ML-r²SCAN shifted to the HSE06 gap gives Ho6Sc3Cu15WO30 [P-1] a refractive index at long wavelengths of 2.3.
ML-r2SCAN meta-GGA predicts that YZrCrSn12Pt10 [Ima2] has a cohesive energy of 5.0 eV/atom.
ML-r²SCAN+rVV10 gives the neutral V_Ga defect in MgGaBi2 [P6/mmm] (Ga-rich) a unrelaxed formation energy of 0.49 eV.
ML-r2SCAN meta-GGA gives Ti8Ga4B3N [P-3m1] a sunlight absorbed by an opaque piece of 47 %.
ML-r²SCAN+U+rVV10 predicts that MnGa2Br4F4 [C2/m] has an electron density of states mass of 0.5 m_e.
ML-r2SCAN meta-GGA predicts that NiGe2N2 [I4/mmm] has a reflectance (dip in reflectance) of 27 %.
ML-r2SCAN meta-GGA gives Sc2GeCu4Si4 [Immm] a daylight through a 10 nm film of 18 %.
ML-r2SCAN meta-GGA predicts that SrAuGaSe3 [Pccn] has a volume of 26 Å³/atom.